Output of a DFT surrogate for known or invented materials.

| Crystal | Space group | Case | Theory | Result |
|---|---|---|---|---|
| Yb-La compound Yb$_{7}$La | No. 225 | - | ML-r²SCAN | net magnetic moment 0.001 μB/atom |
| Lu3BiSe2 | Cmmm | - | ML-r²SCAN+rVV10 | least unscreened plasma energy over polarisations 3.57 eV |
| Ni-Ru-Ir-Ag compound NiRu$_{2}$IrAg$_{4}$ | No. 166 | - | ML-r²SCAN | absorption of a small sphere in water (700 to 1350 nm) 2.93 μm²/μm³ |
| MnSbO$_{4}$ | No. 109 | - | ML-r²SCAN | cohesive energy 4.67 eV/atom |
| SmZnBO4 | Cmce | - | ML-r²SCAN+U shifted to the HSE06 gap | birefringence at long wavelengths 0.038 |
| magnesium aluminum indium phosphide (MgAl$_{7}$In$_{7}$P$_{16}$) | No. 1 | - | ML-r²SCAN | largest longitudinal g 10 mV m/N |
| La-Al-Fe-Ru compound LaAlFeRu | No. 99 | - | ML-r²SCAN | resistivity times mean free path 23.8 ×10⁻¹⁶ Ω m² |
| radium hafnium fluoride (Ra$_{3}$HfF$_{10}$) | No. 63 | at 300 K | ML-r²SCAN | median speed (heat carriers) 1.65 km/s |